# Surrogate-model predictions (not first-principles results)

We ran ML-r2SCAN on monoclinic Zr12Cu3Ni2Sb (Cm, #8) and found that its interband imaginary permittivity ε″ at 1.5 eV is 29.
We ran ML-r2SCAN on tetragonal Ni5SnP (P4/mmm, #123) and found that its interband imaginary permittivity ε″ at 1.5 eV is 28.
We ran ML-r2SCAN on orthorhombic MoAl6 (Cmcm, #63) and found that its interband imaginary permittivity ε″ at 1.5 eV is 24.
We ran ML-r2SCAN on Ni3ZnC2 (P63/mmc) and found that its interband imaginary permittivity ε″ at 1.5 eV is 19.